# Output of a DFT surrogate

[ML-r2SCAN, quasi-harmonic to first order] Mn7Al3Ir4Pt2 (#156): direction-averaged linear expansion coefficient α_L(300 K) computed with the r2SCAN functional = 10.0 ppm/°C
[ML-r2SCAN meta-GGA] Ta3W2 (#139): average linear thermal expansivity at room temperature = 5.7 ppm/°C
[ML-r2SCAN+rVV10, quasi-harmonic to first order] NaBN2H6 (Cmm2): direction-averaged linear expansion coefficient α_L(300 K) computed with the r2SCAN functional = 27.9 ppm/°C
[ML-r2SCAN meta-GGA] La3ZnTiS7 (P63): average linear thermal expansivity at room temperature = 11.5 ppm/°C